Estimates from a network trained on simulations for possibly hypothetical materials (not calculations):

yttrium oxyselenide in No. 164, neutral Y vacancy, Y-rich by ML-DFT (r2SCAN) -> unrelaxed formation energy E_f 12.5 eV
Sr2La2Ce2O11 in Pna21 by ML-r2SCAN + SOC -> conduction-band spin-splitting coefficient α 0.0637 eV Å